# Properties predicted by machine learning for known or invented materials

- Si(100) contacted by Pd5B2: ML-r²SCAN interface energy 0.00 J/m²
- β-Ga2O3(001) contacted by HfC: ML-r²SCAN interface energy -1.49 J/m²